Machine-learning estimates for materials that may not exist

With ML-r²SCAN, we obtain for a (116)-oriented InZn2LiSe4 surface (I-4) a surface energy per unit area of 0.55 J/m2.